None of the values below was calculated or measured; each is a machine-learned estimate of what the named method would yield. Some random noise has been added.

Question: For the platinum–tungsten complex (Pt_i–W_i) in diamond cubic Si (Fd-3m), what is the binding energy of the complex for neutral pair from neutral constituents (positive = bound) in surrogate HSE06 hybrid DFT? Answer: about 1.6 eV.
For reference, the surrogate HSE06 hybrid DFT capture energy (drop in energy on adding one neutral interstitial to the neutral cluster) for a single C3V defect in diamond-cubic Ge after capturing one Nb atom in an interstitial position is 5.3 eV.
Entry for interstitial Co next to interstitial S in zinc-blende SiGe (F-43m, an ordered alloy): surrogate HSE06 hybrid DFT E_b (positive if bound) for neutral defects = about 1.32 eV.
Next is substitutional bismuth complexed with substitutional calcium in Si-I, where surrogate HSE06 hybrid DFT puts the binding energy (positive if they attract) (between neutral defects) at 1.9 eV.
The predicted interstitial detachment energy (cost of moving the added interstitial far from the cluster, all species neutral) for the Ti interstitial bound to a single N4V defect in diamond cubic silicon (#227), using surrogate HSE06 hybrid DFT, is about 0.5 eV.
For a complex of one vacancy and one Mg and one As on adjoining lattice sites in diamond cubic Si (Fd-3m), surrogate HSE06 hybrid DFT gives the total binding energy (energy released on assembling the neutral cluster from isolated neutral defects) as 4.3 eV.
According to surrogate HSE06 hybrid DFT, the binding energy (positive if they attract) (between neutral defects) for a Be–Nb defect pair (Be_Si–Nb_i) in silicon equals 2.24 eV.
In this work, the binding energy Eb (isolated defects minus complex) for neutral pair from neutral constituents for La on Ge's site next to interstitial Cu in diamond-cubic Ge (Fd-3m) at the surrogate HSE06 hybrid DFT level is 2.1 eV.
The surrogate HSE06 hybrid DFT number for the trapping energy (energy released when the neutral cluster binds one more neutral interstitial) of the complex formed when the Pd interstitial joins a vacancy whose nearest neighbours include three Ga in diamond-cubic Ge (Fd-3m) is 2.8 eV.
In this work, the binding energy E_b (> 0 is attractive) for neutral defects for the (Se_Ge + C_i) complex in Ge at the surrogate HSE06 hybrid DFT level is about 1.5 eV.
Based on surrogate HSE06 hybrid DFT, the binding energy for neutral defects (energy cost of separating the pair) for the (Ru_Ge + Bᵢ) complex in zinc-blende Si₀.₅Ge₀.₅ (an ordered alloy) is estimated at 2.5 eV.
